# Surrogate-model predictions for possibly hypothetical materials

SnSe monolayer/NbS₂ interface
functional: ML-r2SCAN+rVV10
unrelaxed work of separation: 0.49 J/m²

monolayer HfS2 on Cd(0001)
functional: ML-r2SCAN+rVV10
unrelaxed work of separation: 0.52 J/m²

WSSe monolayer (S side down)/Zn(0001) interface
functional: ML-r2SCAN+rVV10
unrelaxed work of separation: 0.45 J/m²

HfS₂ monolayer/Ag(111) interface
functional: ML-r2SCAN+rVV10
unrelaxed work of separation: 0.74 J/m²

GeSe monolayer/PdBi₂ interface
functional: ML-r2SCAN+rVV10
unrelaxed work of separation: 0.45 J/m²

monolayer ZrSe2 on HfSiS
functional: ML-r2SCAN+rVV10
unrelaxed work of separation: 0.27 J/m²

BiOCl monolayer/CoSi₂(111) interface
functional: ML-r2SCAN+rVV10
unrelaxed work of separation: 0.26 J/m²

monolayer SnS2 on ZrSiS
functional: ML-r2SCAN+rVV10
unrelaxed work of separation: 0.24 J/m²

SnS monolayer/W(100) interface
functional: ML-r2SCAN+rVV10
unrelaxed work of separation: 4.72 J/m²

WSSe monolayer (S side down)/Ag(100) interface
functional: ML-r2SCAN+rVV10
unrelaxed work of separation: 0.70 J/m²

monolayer TiS3 on Pt(110)
functional: ML-r2SCAN+rVV10
unrelaxed work of separation: 2.06 J/m²

MoTe₂ monolayer/Rh(111) interface
functional: ML-r2SCAN+rVV10
unrelaxed work of separation: 1.68 J/m²

Bi₂Te₃ monolayer/RuAl(110) interface
functional: ML-r2SCAN+rVV10
unrelaxed work of separation: 2.33 J/m²

phosphorene monolayer/Sb(0001) interface
functional: ML-r2SCAN+rVV10
unrelaxed work of separation: 0.31 J/m²

InSe monolayer/TaN(100) interface
functional: ML-r2SCAN+rVV10
unrelaxed work of separation: 2.59 J/m²

monolayer PbI2 on Ru(0001)
functional: ML-r2SCAN+rVV10
unrelaxed work of separation: 0.71 J/m²

SnSe monolayer/NiSi₂(110) interface
functional: ML-r2SCAN+rVV10
unrelaxed work of separation: 0.68 J/m²

monolayer ZrNCl on Cd(10-10)
functional: ML-r2SCAN+rVV10
unrelaxed work of separation: 0.29 J/m²

monolayer PtTe2 on Au(111)
functional: ML-r2SCAN+rVV10
unrelaxed work of separation: 0.94 J/m²

WSe₂ monolayer/Mo(111) interface
functional: ML-r2SCAN+rVV10
unrelaxed work of separation: 1.30 J/m²

WSSe monolayer (S side down)/Ru(11-20) interface
functional: ML-r2SCAN+rVV10
unrelaxed work of separation: 1.80 J/m²

Bi₂Te₃ monolayer/Sn(101) interface
functional: ML-r2SCAN+rVV10
unrelaxed work of separation: 0.41 J/m²

BiOBr monolayer/Cu(110) interface
functional: ML-r2SCAN+rVV10
unrelaxed work of separation: 0.55 J/m²

MoS₂ monolayer/TaN(100) interface
functional: ML-r2SCAN+rVV10
unrelaxed work of separation: 1.63 J/m²

monolayer Sb2Te3 on WSi2(110)
functional: ML-r2SCAN+rVV10
unrelaxed work of separation: 1.38 J/m²

GeSe monolayer/Re(0001) interface
functional: ML-r2SCAN+rVV10
unrelaxed work of separation: 2.69 J/m²

monolayer PtTe2 on Cr(110)
functional: ML-r2SCAN+rVV10
unrelaxed work of separation: 2.00 J/m²

Bi₂Te₃ monolayer/ZrSiS interface
functional: ML-r2SCAN+rVV10
unrelaxed work of separation: 0.31 J/m²

Sb₂Te₃ monolayer/Pt₃Sn(111) interface
functional: ML-r2SCAN+rVV10
unrelaxed work of separation: 1.30 J/m²

ZrNCl monolayer/Pd(111) interface
functional: ML-r2SCAN+rVV10
unrelaxed work of separation: 0.49 J/m²

monolayer antimonene on Pb(111)
functional: ML-r2SCAN+rVV10
unrelaxed work of separation: 0.42 J/m²

PdS₂ monolayer/Pt(111) interface
functional: ML-r2SCAN+rVV10
unrelaxed work of separation: 1.49 J/m²